Surrogate-model predictions

Crystal; Space group; Case; Theory; Remark; Result
rutile GeO2; -; Nb on the Ge site paired with P in place of one Ge atom; estimated HSE06; shallow levels aren't counted; transition level above valence band (+2/0) 3.04 eV
monoclinic HfO2; -; complex of a La_Hf substitution and a F atom at an interstitial site; estimated HSE06; shallow levels aren't counted; transition level above valence band (0/-2) 1.69 eV
bulk hexagonal BN; -; extra Na atom between lattice sites immediately neighbouring K on the B sublattice; surrogate HSE06; shallow levels aren't counted; transition level above valence band (0/-1) 1.86 eV
4H-SiC; -; Cl_C-Sc_Si pair; ML-predicted HSE06; shallow levels aren't counted; thermodynamic +1/0 level above the valence band 2.6 eV
fluorite CeO2; -; nearest-neighbor pair of La on the Ce site and In replacing a Ce atom; estimated HSE06; shallow levels aren't counted; +1/0 charge-state transition energy above the VBM 0.61 eV
bixbyite Y2O3; -; complex of a beryllium atom at an interstitial site and an extra, interstitial iron atom; ML-HSE06; shallow levels aren't counted; transition level above valence band (+2/0) 4.32 eV
wurtzite AlN; P63mc; complex of chlorine on the nitrogen site and germanium substituting for aluminum; ML-estimated HSE06; shallow levels aren't counted; E(+3/+1) − E_VBM 2.91 eV
2H-MoS2; -; La on Mo's site next to Ti on Mo's site; surrogate HSE06; shallow levels aren't counted; position of the -1/-2 level above the VBM 1 eV
beta-Ga2O3; C2/m; substitutional copper on the gallium sublattice next to lithium in place of one gallium atom; ML-estimated HSE06; shallow levels aren't counted; E(-2/-3) − E_VBM 2.6 eV
theta-Al2O3; C2/m; complex of the Ti_Al substitutional defect and the I-on-O substitution at nearest-neighbour separation; surrogate HSE06; shallow levels aren't counted; +2/+1 level, VBM-referenced 2.97 eV
ZrSiO4; I41/amd; La on Zr's site next to interstitial K; ML-HSE06; shallow levels aren't counted; location of ε(0/-2) above the valence band edge 6.11 eV
rhombohedral LaAlO3; -; Ge at a site normally held by Al as a nearest neighbour of the Sc-on-La substitution; estimated HSE06; shallow levels aren't counted; (+1/0) level measured from the valence band maximum 4.95 eV